Sc3BaO (Pm-3m, No. 221) was studied in ML-DFT-r2SCAN, where its D(E_F) equals 0.77 per eV per atom.

Within ML-DFT-r2SCAN, GaBAs2 (I-42d, No. 122) is found to have a stiffness coefficient c44 of 95.3 GPa.